Estimated by a model fitted to DFT

When one Sn atom in place of a host Al atom and Ca on the Al sublattice on neighbouring sites in sapphire (Al2O3) is calculated with ML-predicted HSE06 (remark: shallow levels aren't counted), the thermodynamic +2/+1 level above the valence band is 0.32 eV.
When Ta on Zr's site next to W on Zr's site in monoclinic ZrO2 (P21/c) is calculated with ML-predicted HSE06 (remark: shallow levels aren't counted), the transition level above valence band (-1/-2) is 5.21 eV.
We ran ML-HSE06 on a complex of As occupying one Hf site and P substituting for Hf at nearest-neighbour separation in HfO2 (Pca21) (remark: shallow levels aren't counted) and found that its position of the 0/-2 level above the VBM is 4.25 eV.
We ran ML-HSE06 on the F_O-Te_O pair in HfSiO4 (I41/amd) (remark: shallow levels aren't counted) and found that its +5/+4 level relative to the VBM is 0.34 eV.
We ran surrogate HSE06 on C on O's site next to Si on Zn's site in wurtzite ZnO (P63mc) (remark: shallow levels aren't counted) and found that its transition level above valence band (+1/0) is 2.51 eV.
When a Mn atom at an interstitial site next to a Mn_i interstitial in cubic InP (F-43m) is calculated with ML-HSE06 (remark: shallow levels aren't counted), the location of ε(+1/0) above the valence band edge is 1.01 eV.
When a nearest-neighbor pair of interstitial H and As replacing a N atom in wurtzite AlN (P63mc) is calculated with ML-predicted HSE06 (remark: shallow levels aren't counted), the transition level above valence band (+2/+1) is 0.51 eV.
We ran ML-HSE06 on the F_O-Mg_Ge pair in rutile GeO2 (remark: shallow levels aren't counted) and found that its transition level above valence band (+1/0) is 0.53 eV.